Estimates from a network trained on simulations for possibly hypothetical materials (not first-principles results)

Task: estimate the ML-r²SCAN result for K₆C₃Cl₂ [P2₁/c, no. 14].
Answer: direction-averaged phonon thermal conductivity of the isotopically pure crystal at room temperature from the Boltzmann transport equation with r2SCAN 0.75 W/(m K)

Task: estimate the ML-r²SCAN result for IrNi₃Mo₆N₂ [P2₁, no. 4].
Answer: ΔH_f -0.29 eV per atom

Task: estimate the ML-HSE06 with spin–orbit coupling result for Sn₀.₀₃₁₂₅Ge₀.₉₆₈₇₅/In₀.₂₅Ga₀.₇₅As₀.₆₈₇₅P₀.₃₁₂₅, coherently strained to (110)-oriented In₀.₁₇Ga₀.₈₃As (remark: this method failed a lab check).
Answer: VBM of Ge₀.₉₆₈₇₅Sn₀.₀₃₁₂₅ relative to In₀.₂₅Ga₀.₇₅As₀.₆₈₇₅P₀.₃₁₂₅ 0.72 eV

Q: What does ML-r2SCAN+rVV10 give for Ag(001)/Mo-terminated Mo₃Si(001) (remark: this method failed a lab check)?
A: The reversible work per unit area to separate the interface into two free surfaces is 2.50 J/m2.

Q: What does ML-BEEF-vdW, on RPBE's structures give for a (1 0 0)-oriented surface of Ga₃Ca₂ [Fdd2, no. 43]?
A: The E_ads(H) from BEEF-vdW is -0.38 eV.

Q: What does ML-HSE give for a (1 0 0)-oriented surface of Ta₂ZnO₆ [Imm2, no. 44] (from the bulk band edges)?
A: The IP is 8.08 eV.

Q: What does ML-r²SCAN give for a neutral Sb vacancy in AlGaSb₂ [Pmc2₁, no. 26] (μ_Sb at the Sb-rich limit)?
A: The energy of formation is 3.34 eV.

Q: What does ML-r2SCAN on a learned potential's paths give for Ni diffusing interstitially in gamma-Ni (path: the easiest)?
A: The migration barrier is 0.13 eV.

Task: estimate the ML-HSE result for Sn₂AuFe₂Cs₃H₁₂ [P-1, no. 2].
Answer: predicted VBM–CBM gap 2.36 eV

Q: What does ML-r²SCAN give for amorphous Si₂₁.₈Al₁₆.₆Y₂O₃₅.₈N₂₃.₈ (remark: a learned potential made the glass)?
A: The DC dielectric constant is 8.3.

Task: estimate the ML-r²SCAN result for Pt₃Ga/F-terminated diamond(100).
Answer: interfacial energy -2.71 J/m2

Task: estimate the ML-r²SCAN result for a dilute Mn solute in Cu [Fm-3m].
Answer: dissolution energy from the elemental solute 0.16 eV